RbMnF3(100) [Pm-3m]/BaO(100) [Fm-3m] junction; ML-r2SCAN+rVV10 with HSE06 band edges; valence offset (film less substrate) -0.8 eV
GeS(100) [Pnma]/ZrO2(100) [Pca21] junction; ML-r2SCAN+rVV10 with HSE06 band edges; valence offset (film less substrate) 3.3 eV
RbTmS2(0001) [R-3m]/YVO4(100) [I41/amd] junction; ML-r2SCAN+rVV10 with HSE06 band edges (remark: 4f levels left out); valence offset (film less substrate) 3.8 eV
AlN(11-20) [P63mc]/Ag2ZnSnS4(001) [I-42m] junction, coincidence cell 2; ML-r2SCAN+rVV10 with HSE06 band edges; valence offset (film less substrate) -0.8 eV
CaH2(001) [Pnma]/SrSnO3(101) [Pnma] junction, coincidence cell 2; ML-r2SCAN+rVV10 with HSE06 band edges; valence offset (film less substrate) 1.3 eV
Ba3In2O6(001) [I4/mmm]/MgO(100) [Fm-3m] junction; ML-r2SCAN+rVV10 with HSE06 band edges; valence offset (film less substrate) 0.2 eV
R-3m Bi2Te2S(0001) on I4/mmm Sr4As2O(101); ML-r2SCAN+rVV10 with HSE06 band edges; valence offset (film less substrate) -0.6 eV
Bi2Se3(0001) [R-3m]/SrSi6N8(100) [Imm2] junction; ML-r2SCAN+rVV10 with HSE06 band edges; valence offset (film less substrate) 1.4 eV